Estimated by a model fitted to DFT

Crystal & Symmetry & System & Functional & Remark & (2−/0) charge transition level above the VBM [eV] \\
\hline
α-Al2O3 & R-3c & Be on Al's site next to Ge on Al's site & ML-estimated HSE06 & shallow levels aren't counted & 6.08 \\